{"compound": "Fm-3m YSe(100) on R-3c MgCO3(10-14)", "method": "ML-r²SCAN+rVV10 with HSE06 band edges", "remark": "this method failed a lab check", "barrier height ΦBn [eV]": 1.2}
{"compound": "Pm-3m VTc(100) on P-42m AgIn5Se8(001)", "method": "ML-r²SCAN+rVV10 with HSE06 band edges", "remark": "this method failed a lab check", "barrier height ΦBn [eV]": 0.7}